Predictions of a model fitted to DFT for known or invented materials (not calculations):

According to ML-r2SCAN, tetragonal Bi3 Cd1 In12 (P4/mmm, #123) has a largest intraband plasma frequency of 6.55 eV.
At the ML-r2SCAN level, tetragonal C1 Hf2 Ni1 Ti1 (P4/mmm, #123) shows a largest intraband plasma frequency of 2.93 eV.
According to ML-r²SCAN+rVV10, triclinic Ga3 Ir7 La14 Lu5 Te7 (P1, #1) has a largest intraband plasma frequency of 1.74 eV.
According to ML-r²SCAN+rVV10, Hf2VPt9 (P4/mmm) has a largest intraband plasma frequency of 3.08 eV.
According to ML-r2SCAN, tetragonal Ir4 Ru1 (I4/m, #87) has a largest intraband plasma frequency of 9.05 eV.
At the ML-r2SCAN level, tetragonal Ba1 Ge1 V3 (P4/nmm, #129) shows a largest intraband plasma frequency of 2.57 eV.
According to ML-r2SCAN, Sr3LaMg6Sc18Ag10 (P4mm) has a largest intraband plasma frequency of 2.67 eV.
At the ML-r2SCAN level, La5Mg5Ag3Ru2Au10 (F222) shows a largest intraband plasma frequency of 3.33 eV.
At the ML-r2SCAN level, Gd3Y3Co4Ni4Pd4 (R3m) shows a largest intraband plasma frequency of 2.70 eV.
According to ML-r2SCAN, orthorhombic Cu2 Ga1 La1 Ni1 (Imm2, #44) has a largest intraband plasma frequency of 5.37 eV.
At the ML-r2SCAN level, tetragonal B2 Rh5 Sc2 Ta1 (P4/mbm, #127) shows a largest intraband plasma frequency of 6.60 eV.
At the ML-r2SCAN level, Sc5Ir6Ga (Immm) shows a largest intraband plasma frequency of 2.29 eV.
At the ML-r2SCAN level, monoclinic Bi6 Hf1 P2 W3 (Cm, #8) shows a largest intraband plasma frequency of 4.29 eV.
At the ML-r²SCAN+rVV10 level, rhombohedral As3 S4 Sb1 Y8 (R3̄m, #166) shows a largest intraband plasma frequency of 4.35 eV.
According to ML-r2SCAN, hexagonal B1 Mn4 Y1 (P6/mmm, #191) has a largest intraband plasma frequency of 2.84 eV.
At the ML-r2SCAN level, monoclinic Fe12 P7 Zr2 (Pm, #6) shows a largest intraband plasma frequency of 1.24 eV.
At the ML-r2SCAN level, trigonal Al1 C1 N1 Zr3 (P3̄m1, #164) shows a largest intraband plasma frequency of 3.16 eV.
At the ML-r2SCAN level, trigonal Pd1 S6 Ti3 (P3̄1c, #163) shows a largest intraband plasma frequency of 2.04 eV.
According to ML-r2SCAN, Hf3Co4Al (R-3m) has a largest intraband plasma frequency of 3.12 eV.
According to ML-r2SCAN, hexagonal Ir6 Mg1 Si6 (P6/mmm, #191) has a largest intraband plasma frequency of 7.32 eV.
According to ML-r2SCAN, monoclinic Au5 Y5 Zn2 (C2/m, #12) has a largest intraband plasma frequency of 3.67 eV.
According to ML-r2SCAN, La2IrAgSb (P21/m) has a largest intraband plasma frequency of 2.91 eV.
At the ML-r2SCAN level, rhombohedral Cu1 Ni8 Y3 (R3m, #160) shows a largest intraband plasma frequency of 2.72 eV.
According to ML-r2SCAN, Ta6Mn4NiRh (Cmcm) has a largest intraband plasma frequency of 3.07 eV.
According to ML-r2SCAN, hexagonal Co6 Ge3 Mg2 Rh2 Ti9 (P6₃/mmc, #194) has a largest intraband plasma frequency of 2.11 eV.
According to ML-r2SCAN, trigonal Hf3 Mg2 (P3̄m1, #164) has a largest intraband plasma frequency of 3.71 eV.
At the ML-r2SCAN level, tetragonal Co2 Fe4 Ge1 Si1 (P4̄m2, #115) shows a largest intraband plasma frequency of 5.56 eV.
According to ML-r2SCAN, TaNi2Au (I-4m2) has a largest intraband plasma frequency of 4.06 eV.
At the ML-r2SCAN level, trigonal Hf2 Si3 Zr1 (P3̄m1, #164) shows a largest intraband plasma frequency of 3.21 eV.
At the ML-r2SCAN level, orthorhombic Al1 Ca2 Ru2 (Cmcm, #63) shows a largest intraband plasma frequency of 4.59 eV.
According to ML-r2SCAN, monoclinic Ba1 Cu2 Pd8 (C2/m, #12) has a largest intraband plasma frequency of 3.38 eV.
According to ML-r2SCAN, La6Be2CoN (I4/m) has a largest intraband plasma frequency of 2.57 eV.